Within ML-r2SCAN, MnW₈Zn in R-3m is found to have a magnitude of the spin polarization at the Fermi level of 0 %.
As₅Au₆Dy₄Si₅ in C222 was studied in ML-r2SCAN, where its total DOS at the Fermi energy equals 0.21 per eV per atom.